Calculated results with some random noise added

When B migration by the interstitial mechanism in AlN [P63mc] (wurtzite, charge +3) is calculated with approximate DFT (r2SCAN), the (0 0 1) in-plane migration barrier is 0.45 eV. When Te migration by the vacancy mechanism in Si [Fd-3m] (diamond-cubic, on Si's site, paired with a vacancy of Si, charge 0, unpaired electrons: 2) is calculated with approximate DFT (r2SCAN) (remark: If the spin changes on the way, to 0 unpaired electrons, the barrier in r2SCAN could be as low as 1.95 eV; If the spin changes on the way, to 0 unpaired electrons, the barrier in HSE06 could be as low as 1.97 eV), the 3D migration barrier is 2.48 eV. We ran approximate DFT (r2SCAN) on As_i diffusion in corundum aluminum(III) oxide (1- charge state) and found that its 3D migration barrier is 1.61 eV. When Ru_i diffusion in rhombohedral yttrium oxide fluoride (2+ charge state) is calculated with approximate DFT (r2SCAN) (remark: r2SCAN's barrier changed by +0.42 eV from the smaller supercell to the larger, so it may not be converged in the cell's size; In r2SCAN the search met a form with two or more host atoms on other elements' sites, 3.0 eV under the path's top; If the spin changes on the way, to 2 unpaired electrons, the barrier in r2SCAN could be as low as 4.18 eV; If the spin changes on the way, to 2 unpaired electrons, the barrier in HSE06 could be as low as 4.18 eV), the (0 0 1) in-plane migration barrier is 4.56 eV. When interstitial vanadium diffusion in ordered zinc-blende Si0.5Ge0.5 (neutral charge state, unpaired electrons: 1) is calculated with approximate DFT (r2SCAN) (remark: If the spin changes on the way, to 5 unpaired electrons, the barrier in r2SCAN could be as low as 0.89 eV; If the spin changes on the way, to 5 unpaired electrons, the barrier in HSE06 could be as low as 0.68 eV; If the spin changes on the way, to 3 unpaired electrons, the barrier in r2SCAN could be as low as 1.07 eV; If the spin changes on the way, to 3 unpaired electrons, the barrier in HSE06 could be as low as 0.86 eV), the 3D migration barrier is 1.1 eV. We ran approximate DFT (r2SCAN) on Pd_i diffusion in β-gallium sesquioxide (neutral charge state) and found that its [0 1 0] migration barrier is 0.42 eV. We ran approximate DFT (r2SCAN) on Sn migration by the vacancy mechanism in HfO2 [Pca21] (polar orthorhombic, on Hf's site, paired with a vacancy of Hf, charge -4) (remark: The r2SCAN search in the smaller supercell gave a path whose top lies 0.5 eV above this path's highest saddle in that same cell; The r2SCAN search in 96 sites also met a path whose top is at only about 2.2 eV) and found that its [0 0 1] migration barrier is 2.84 eV. When He_i diffusion in zinc-blende ZnS (neutral charge state) is calculated with approximate hybrid DFT (HSE06), the 3D migration barrier is 0.58 eV. When vacancy-assisted diffusion of substitutional chromium on titanium sites in rock-salt titanium(III) nitride is calculated with approximate DFT (r2SCAN) (remark: The lowest form has the vacancy as far from the guest as the definition allows, so they may repel, and be kept together only by the definition), the 3D migration barrier is 3.83 eV. When Cl_i diffusion in rutile titanium(IV) oxide (1+ charge state) is calculated with approximate DFT (r2SCAN), the [0 0 1] migration barrier is 0.84 eV. We ran approximate hybrid DFT (HSE06) on Mo_i diffusion in diamond-cubic carbon (neutral charge state) (remark: At the highest saddle the closed shell isn't the lowest electronic state) and found that its 3D migration barrier is 4.22 eV. When vacancy-assisted diffusion of substitutional indium on zinc sites in zinc-blende ZnTe (1- charge state) is calculated with approximate hybrid DFT (HSE06), the 3D migration barrier is 1.23 eV. We ran approximate DFT (r2SCAN) on Be migration by the vacancy mechanism in In2O3 [Ia-3] (bixbyite, on In's site, paired with a vacancy of In, charge -4) (remark: The guest and the vacancy have formal charges of one sign, so they may repel, and be kept together only by the definition) and found that its 3D migration barrier is 2.23 eV. When Ti_i diffusion in zinc-blende boron monoarsenide (neutral charge state, unpaired electrons: 2) is calculated with approximate DFT (r2SCAN), the 3D migration barrier is 3.61 eV. When P_i diffusion in wurtzite beryllium monoxide (1- charge state) is calculated with approximate DFT (r2SCAN), the 3D migration barrier is 1.31 eV.